compound, space group, theory, formation energy per atom [eV/atom]
cubic Y27SnAl26, Fm-3m, ML-r2SCANh, -0.49
rhombohedral aluminium arsenite, R3m, ML-r²SCAN, -2.21